Machine-learning estimates for known or invented materials (not calculations):

ML-r2SCAN+rVV10 with HSE06 band edges run on P63/m Nb3Te4(10-10) on Fm-3m MgSe(100), fit 2 (remark: this method failed a lab check) finished: electron barrier = 0.4 eV
ML-r2SCAN+rVV10 with HSE06 band edges run on TaN(10-10) [P-62m] on top of KCuO2(010) (remark: this method failed a lab check) finished: electron barrier = 0.3 eV
ML-r2SCAN+rVV10 with HSE06 band edges run on TiAl(110) on top of BeS(110) (remark: this method failed a lab check) finished: electron barrier = 1.3 eV
ML-r2SCAN+rVV10 with HSE06 band edges run on CoAl(111) on top of SrO(100) (remark: this method failed a lab check) finished: electron barrier = 1.2 eV